{"formula": "NaBSe3", "sg": "P-1", "case": "B vacancy defect", "xc": "ML-r2SCAN+rVV10 with HSE06 band edges", "remark": "further charges may be stable", "transition level above valence band (0/-1) [eV]": 0.78}
{"formula": "Ca4Sb2O", "sg": "I4/mmm", "case": "As on O's site", "xc": "ML-HSE06 hybrid DFT", "remark": "further charges may be stable", "transition level above valence band (0/-1) [eV]": 1.02}
{"formula": "AgIn3P2Te2", "sg": "P-4m2", "case": "N dopant on a Te site", "xc": "ML-r2SCAN+rVV10 with HSE06 band edges", "remark": "further charges may be stable", "transition level above valence band (0/-1) [eV]": 0.09}
{"formula": "HgZn2Se3", "sg": "Cc", "case": "Li dopant on a Zn site", "xc": "ML-r2SCAN+rVV10 with HSE06 band edges", "remark": "further charges may be stable", "transition level above valence band (0/-1) [eV]": 0.01}
{"formula": "Na3FeS3", "sg": "P21/c", "case": "Na vacancy", "xc": "ML-r2SCAN with HSE06 band edges", "remark": "further charges may be stable", "transition level above valence band (0/-1) [eV]": 0.89}
{"formula": "AlGeP", "sg": "P3m1", "case": "O dopant on a P site", "xc": "ML-HSE06 hybrid DFT", "remark": "further charges may be stable", "transition level above valence band (0/-1) [eV]": 0.55}
{"formula": "KLi4NbO5", "sg": "P-1", "case": "C on O's site", "xc": "ML-DD-RSH-CAM", "remark": "further charges may be stable", "transition level above valence band (0/-1) [eV]": 4.36}
{"formula": "Ti2RhIrAs2", "sg": "Pm", "case": "Si dopant on an As site", "xc": "ML-HSE06 hybrid DFT", "remark": "further charges may be stable", "transition level above valence band (0/-1) [eV]": 0.00}